{"compound": "CsCr3S5", "space_group": "C2/m", "system": "Cr_Cs center", "method": "ML-DD-RSH-CAM", "remark": "further charges may be stable", "(1+/0) level relative to the valence band maximum [eV]": 1.29}
{"compound": "Ba2TiSi2O8", "space_group": "P4bm", "system": "N on O's site", "method": "ML-HSE06 hybrid DFT", "remark": "further charges may be stable", "(1+/0) level relative to the valence band maximum [eV]": 0.93}